Surrogate-model predictions

tetragonal Ir3Si(101)/cubic TbHg(111) interface by ML-estimated r²SCAN+rVV10 → interfacial work of separation 4.04 J m⁻²
Pt(111)/TaN-terminated ε-TaN-structured TaN(11−21) by ML-estimated r²SCAN+rVV10 (remark: this method has passed no lab check, and failed one on pairs that react) → interfacial work of separation 3.84 J m⁻²
α2-Ti3Al(10-10)/α-Pt2Si(101) interface by ML-estimated r²SCAN+rVV10 → interfacial work of separation 3.94 J m⁻²
rhombohedral AgScO2(0001)/tetragonal CaO2(001) interface by ML-estimated r²SCAN+rVV10 → interfacial work of separation 0.94 J m⁻²
cubic ZrN(100)/cubic Ar(100) interface by ML-estimated r²SCAN+rVV10 (remark: this method failed a lab check: work of separation) → interfacial work of separation 0.19 J m⁻²
Al3Sc(111)/La2O3(0001) by ML-estimated r²SCAN+rVV10 (remark: this method failed a lab check: a work of adhesion's change between two substrates) → interfacial work of separation 1.17 J m⁻²
Im-3m Ta(110) on I41/amd LuVO4(110) by ML-estimated r²SCAN+rVV10 (remark: this method failed a lab check: work of separation) → interfacial work of separation 2.12 J m⁻²
Nb(110)/Pd2Si(10−11) by ML-estimated r²SCAN+rVV10 (remark: this method has passed no lab check, and failed one on pairs that react) → interfacial work of separation 3.46 J m⁻²
monoclinic TaAs2(20-1)/fcc Ni(111) interface by ML-estimated r²SCAN+rVV10 → interfacial work of separation 3.22 J m⁻²
antiperovskite Ti3InN(100)/monoclinic As2Se3(010) interface by ML-estimated r²SCAN+rVV10 (remark: this method failed a lab check: work of separation) → interfacial work of separation 2.5 J m⁻²
CoAl(110)/layered boron nitride-structured BN(0001) by ML-estimated r²SCAN+rVV10 (remark: this method failed its lab check) → interfacial work of separation 0.23 J m⁻²
P-6m2 WC(11-20) on Cmm2 V2MoO8(010) by ML-estimated r²SCAN+rVV10 (remark: this method failed a lab check: work of separation) → interfacial work of separation 2.72 J m⁻²
rhombohedral Y2C(0001)/orthorhombic MgSiN2(100) interface by ML-estimated r²SCAN+rVV10 (remark: this method failed a lab check: work of separation) → interfacial work of separation 2.38 J m⁻²
tetragonal Ta3B2(111)/orthorhombic BaCO3(100) interface by ML-estimated r²SCAN+rVV10 (remark: this method failed a lab check: work of separation) → interfacial work of separation 1.14 J m⁻²
fcc Co(111)/rhombohedral LiNbO3(11-20) interface by ML-estimated r²SCAN+rVV10 (remark: this method failed a lab check: work of separation) → interfacial work of separation 1.61 J m⁻²
tetragonal GeO2(100)/tetragonal Ba2SnO4(001) interface by ML-estimated r²SCAN+rVV10 → interfacial work of separation 0.44 J m⁻²